ML-r²SCAN+U gives rhombohedral Ge3MoO6 (#148) an elastic modulus of 78 GPa.
ML-DFT (r2SCAN) predicts that orthorhombic Zr2BeSi (#38) has an elastic modulus of 240 GPa.